Approximate values: calculated results with some random noise added.

In this work, the ΔG_seg at grain boundaries for Ti alloyed with Ir (T = 550 K) at the approximate r2SCAN level is about -0.6 eV.
Approximate r2SCAN puts the E(+/2+) - E_VBM for the nitrogen–aluminum complex (N_O–Al_Mg) in B1 magnesium oxide at about 0.2 eV.
Next is Sb (0001) on wolframite-type ZnWO4 (010) (remark: this method failed a lab check: a work of adhesion's change between two substrates), where approximate r²SCAN+rVV10 puts the interface separation energy at about 0.01 J/m².
Within approximate r²SCAN (Ansatz, relaxing), the segregation energy per defect for the Ir Σ5(310) grain boundary with C at interstitial site 1 comes to about -1.3 eV.
Approximate r2SCAN predicts the energy barrier for migration along [0 0 1] for Ti_i migration in Ga2O3 (gallium oxide) (C2/m, #12, β-phase, q = +2) (remark: In r2SCAN a form with the displaced host atom further from the guest, or the host further rearranged, lies up to 0.2 eV below the lowest compact form; In r2SCAN, at the highest saddle, a mostly filled level lies 0.21 eV above the host's conduction edge, so with that method's gap the defect may not hold this charge there; The program warned of excitonic_instability at the lowest form or on the highest hop, so an electronic state may not be the lowest; At the highest saddle the closed shell isn't the lowest electronic state) to be 1.02 eV.
We consider a WSi2N4/GeSe van der Waals heterostructure, for which the approximate r²SCAN+rVV10 with HSE06 band edges conduction band offset E_c(WSi2N4) − E_c(GeSe) is -0.1 eV.
Approximate HSE06 migration barrier within the (0 0 1) plane for K_i migration in BN (boron nitride) (P63/mmc, #194, hexagonal, q = +1): about 0.20 eV.
